A fitted model's guesses for real and hypothetical materials:

At the ML-r2SCAN level, LuBa on a-HfO$_{2}$ (remark: a learned potential made the glass; this method failed a lab check) shows an effective work function (EWF) of 3.24 eV.
At the ML-r2SCAN level, ZrTi on a-Al$_{2}$O$_{3}$ (remark: a learned potential made the glass; this method failed a lab check) shows an effective work function (EWF) of 3.70 eV.
At the ML-r2SCAN level, MoMg on a-HfO$_{2}$ (remark: a learned potential made the glass; this method failed a lab check) shows an effective work function (EWF) of 3.33 eV.
At the ML-r2SCAN level, crystalline BeZr on amorphous HfO2 (remark: a learned potential made the glass; this method failed a lab check) shows an effective work function (EWF) of 3.54 eV.
At the ML-r2SCAN level, RuNi on a-ZrO$_{2}$ (remark: a learned potential made the glass; this method failed a lab check) shows an effective work function (EWF) of 4.46 eV.
According to ML-r2SCAN, Ni3V on amorphous SiO2 (remark: a learned potential made the glass; this method failed a lab check) has an effective work function (EWF) of 4.32 eV.
According to ML-r2SCAN, AlSr on a-HfSiO$_{4}$ (remark: a learned potential made the glass; this method failed a lab check) has an effective work function (EWF) of 3.63 eV.
At the ML-r2SCAN level, IrV on a-ZrO$_{2}$ (remark: a learned potential made the glass; this method failed a lab check) shows an effective work function (EWF) of 4.28 eV.
According to ML-r2SCAN, HfBe on a-ZrO$_{2}$ (remark: a learned potential made the glass; this method failed a lab check) has an effective work function (EWF) of 3.73 eV.
At the ML-r2SCAN level, crystalline Zr$_{3}$HfN$_{4}$ on a-Al$_{2}$O$_{3}$, interfacial oxygen 7 nm⁻² (remark: a learned potential made the glass; this method failed a lab check) shows an effective work function (EWF) of 4.79 eV.
According to ML-r2SCAN, Ti$_{3}$Ca on a-HfO$_{2}$ (remark: a learned potential made the glass; this method failed a lab check) has an effective work function (EWF) of 3.25 eV.
At the ML-r2SCAN level, La$_{3}$Mo on a-HfSiO$_{4}$ (remark: a learned potential made the glass; this method failed a lab check) shows an effective work function (EWF) of 3.68 eV.
According to ML-r2SCAN, Ti3Ru on amorphous HfSiO4 (remark: a learned potential made the glass; this method failed a lab check) has an effective work function (EWF) of 3.96 eV.
At the ML-r2SCAN level, crystalline Ti$_{3}$Hf on a-ZrO$_{2}$ (remark: a learned potential made the glass; this method failed a lab check) shows an effective work function (EWF) of 3.55 eV.
At the ML-r2SCAN level, Nb$_{3}$Ni on a-SiO$_{2}$ (remark: a learned potential made the glass; this method failed a lab check) shows an effective work function (EWF) of 4.04 eV.
At the ML-r2SCAN level, IrPt on a-ZrO$_{2}$, interfacial oxygen 4.5 nm⁻² (remark: a learned potential made the glass; this method failed a lab check) shows an effective work function (EWF) of 5.68 eV.